Al3LaO6(11-20) (space group R-3, no. 148) was studied in ML-r2SCAN+rVV10, where its E_vac − E_VBM equals 6.07 eV.

Within ML-r2SCAN+U, the (110) surface of Rb2GeO2 (space group I4/mmm) is found to have an E_vac − E_VBM of 3.43 eV.

Within ML-r2SCAN, ZnSc4Hf(VO4)6(100) (space group Imm2, no. 44) is found to have an E_vac − E_VBM of 7.63 eV.

Within ML-r2SCAN, Ca2Fe2TaN5(001) (space group Pbam, no. 55) is found to have an E_vac − E_VBM of 3.51 eV.

KNbMoO6(0001) (space group P3, no. 143) was studied in ML-r2SCAN+rVV10, where its E_vac − E_VBM equals 6.01 eV.

Within ML-r2SCAN, Mg2SbH(001) (space group P4/nmm, no. 129) is found to have an E_vac − E_VBM of 4.22 eV.

P3O5(121) (space group P2/c, no. 13) was studied in ML-r2SCAN+U+rVV10, where its E_vac − E_VBM equals 6.78 eV.

Within ML-r2SCAN+rVV10, RbTl3Cl4(211) (space group Im-3m, no. 229) is found to have an E_vac − E_VBM of 5.60 eV.

O2CSe(001) (space group P-421m, no. 113) was studied in ML-r2SCAN, where its E_vac − E_VBM equals 6.10 eV.

Within ML-r2SCAN, NaZnAs(001) (space group P4/nmm, no. 129) is found to have an E_vac − E_VBM of 2.52 eV.

Au3Sn2Si3P6(321) (space group I-43m, no. 217) was studied in ML-r2SCAN, where its E_vac − E_VBM equals 5.02 eV.

The (001) surface of BaCaAl4P2N2 (space group P21/m) was studied in ML-r2SCAN+rVV10, where its E_vac − E_VBM equals 2.01 eV.